# Estimates from a network trained on simulations

crystal & symmetry & theory & plasma frequency along the direction where it is highest [eV] \\
\hline
Ag$_{2}$BaZn$_{6}$ & P4/mmm, No. 123 & ML-DFT-r2SCAN & 6.83 \\
Al$_{9}$Mg$_{3}$Sr$_{4}$Zn$_{8}$ & P1, No. 1 & ML-DFT-r2SCAN & 4.31 \\
InMg$_{2}$Rh & Cmcm, No. 63 & ML-DFT-r2SCAN & 5.41 \\
AgBa$_{7}$CaLa$_{4}$ & P4mm, No. 99 & ML-DFT-r2SCAN & 1.67 \\
MgSbSi$_{2}$ & Pmc2$_{1}$, No. 26 & ML-DFT-r2SCAN & 5.25 \\
AuSSc$_{3}$ & Pnma, No. 62 & ML-r2SCAN+rVV10 & 2.96 \\
Ga$_{2}$Mg$_{5}$Ru$_{3}$ & R$\bar{3}$m, No. 166 & ML-DFT-r2SCAN & 4.27 \\
Ni3S4 & C2/m & ML-DFT-r2SCAN & 2.81 \\
FeGe$_{3}$La$_{2}$Pd$_{4}$ & P$\bar{4}$m2, No. 115 & ML-DFT-r2SCAN & 3.63 \\
Al$_{3}$La$_{2}$Rh$_{4}$ & Cmce, No. 64 & ML-DFT-r2SCAN & 2.83 \\
AsGaRu$_{2}$V$_{4}$ & Cmcm, No. 63 & ML-DFT-r2SCAN & 2.72 \\
ordered Y$_{3}$Si$_{1.5}$Sn$_{1.5}$Ni$_{2}$Rh & P4mm, No. 99 & ML-DFT-r2SCAN & 3.52 \\
Al$_{4}$ErW$_{2}$ & Cm, No. 8 & ML-DFT-r2SCAN & 3.45 \\
Ga2FeCo3 & R-3m & ML-DFT-r2SCAN & 5.56 \\
Hf$_{3}$La & Pmm2, No. 25 & ML-DFT-r2SCAN & 3.61 \\
Zr2AlB6 & P6/mmm & ML-DFT-r2SCAN & 5.25 \\
LaTi3Al2Au3 & I4/mmm & ML-DFT-r2SCAN & 2.88 \\
IrRhSnZr & I$\bar{4}$m2, No. 119 & ML-DFT-r2SCAN & 3.03 \\
Au$_{5}$Rh$_{8}$Ti$_{12}$ & I4/mmm, No. 139 & ML-DFT-r2SCAN & 3.23 \\
FeIr4Zn2Sn & P4/mmm & ML-DFT-r2SCAN & 4.79 \\
La$_{3}$Mg$_{2}$Zn$_{2}$ & C2/m, No. 12 & ML-DFT-r2SCAN & 3.20 \\
Cu$_{4}$LaZn$_{6}$ & P$\bar{6}$m2, No. 187 & ML-DFT-r2SCAN & 6.37 \\
AgCa$_{2}$Pt$_{4}$Si$_{3}$ & P$\bar{4}$m2, No. 115 & ML-DFT-r2SCAN & 5.07 \\
BaBiLaS$_{3}$ & P$\bar{6}$, No. 174 & ML-DFT-r2SCAN & 3.81 \\
Ni$_{4}$Pd$_{3}$Zn$_{4}$ & P2/m, No. 10 & ML-DFT-r2SCAN & 5.01 \\
Cu4Zn3Ge4 & Pmmm & ML-DFT-r2SCAN & 7.36 \\
TmCo2Si2 & I4/mmm & ML-DFT-r2SCAN & 5.11 \\
Zr2Be7Ga12W3 & Imm2 & ML-DFT-r2SCAN & 3.64 \\
La$_{7}$Ni$_{3}$ & P6$_{3}$mc, No. 186 & ML-DFT-r2SCAN & 1.90 \\
Bi6SbSe3Te2 & C2/m & ML-r2SCAN+rVV10 & 4.32 \\
Ba$_{2}$In$_{7}$MgPd$_{27}$V$_{3}$ & P3m1, No. 156 & ML-DFT-r2SCAN & 2.63 \\
CaLaPt2As2 & Imm2 & ML-DFT-r2SCAN & 3.69 \\